cubic Cs2TlNpF6 in Fm-3m; ML-r²SCAN+U; minimal lattice thermal conductivity (k_min): 0.387 W m⁻¹ K⁻¹
Sr2Ni7F18 in P-1; ML-r2SCAN meta-GGA; elastic modulus c66: 40.0 GPa